Estimates, from a fitted model

# ML-estimated atomic volume [Å³]; ML-estimated thermal conductivity [W/(m K)]
intermetallic TmMg<sub>3</sub>: 24.1, 45.5
Mg5V0.9Ta0.1O6: 9.52, 7.4
ErAgMo<sub>2</sub>O<sub>8</sub> (erbium silver molybdenum oxide): 13.37, 1.74
Pr2ZnSi2: 22.6, 10.1
Sr<sub>3</sub>LuB<sub>3</sub>O<sub>9</sub>: 12.70, 1.85
MnAs2H8Se4N4: 14.83, 1.53
CdGa<sub>3</sub>Si<sub>3</sub>PdF<sub>27</sub>: 12.56, 1.92
Tb2S2O7: 13.08, 3.50
Cs<sub>2</sub>FeCl<sub>4</sub> (cesium iron chloride): 32.0, 0.74
DyC3O5Cl9H2 (Fmm2): 21.1, 1.19
Er<sub>0.627</sub>Nd<sub>0.04</sub>Yb<sub>0.667</sub>Lu<sub>0.667</sub>Si<sub>2</sub>O<sub>7</sub>: 12.62, 4.14
C<sub>8</sub>H<sub>8</sub>Br<sub>2</sub>FeN<sub>4</sub>: 13.08, 2.21
Co<sub>3</sub>B<sub>22</sub>H<sub>8</sub>: 7.13, 25.4
CsDySeCl<sub>2</sub>O<sub>3</sub>: 24.4, 0.92
Na7H12Pt4C16N16O6: 14.30, 1.88
Hf<sub>3</sub>Rb<sub>4</sub>Se<sub>14</sub> (hafnium rubidium selenide) (C2/c): 29.8, 0.89
FeGaSi: 13.13, 11.3
SbNi2: 14.10, 30.3
MoSeO6 (C2/c): 13.96, 3.43
CdCa<sub>2</sub>B<sub>2</sub>O<sub>6</sub>: 11.77, 2.86
B<sub>2</sub>Li<sub>3</sub>O<sub>6</sub>Y: 10.23, 3.33
Ce<sub>2</sub>Ge<sub>12</sub>I<sub>6</sub>O<sub>13</sub>: 22.4, 1.70
Ba<sub>2</sub>PdFO<sub>2</sub> (R-3m): 18.50, 2.35
intermetallic Mn<sub>2</sub>AlPt: 14.32, 11.6
BaAl2Ge2S8: 24.4, 0.94
Ce<sub>2</sub>Sc<sub>2</sub>NC<sub>2</sub>: 17.57, 3.24
Co2C7S2O7: 17.86, 3.85
LaC<sub>8</sub>NO<sub>8</sub>: 13.78, 2.86
Rb4KNaFe2F12: 16.20, 1.73
Mg<sub>0.95</sub>Sr<sub>0.05</sub>Al<sub>2</sub>Si<sub>2</sub> (magnesium strontium aluminum silicide): 19.61, 5.6
Cu2NbO9Y3: 12.24, 2.43
PrGeYO<sub>5</sub>: 14.22, 2.61